Machine-learning estimates, not calculations

| compound | symmetry | case | functional | remark | result |
|---|---|---|---|---|---|
| monoclinic hafnium oxide | - | (I_O + Na_i) complex | ML-predicted HSE06 | shallow levels aren't counted | (+4/+6) charge transition level above the VBM 0.24 eV |
| C | Fd-3m | interstitial H next to interstitial Ni | ML-HSE06 | shallow levels aren't counted | (-1/0) charge transition level above the VBM 4.03 eV |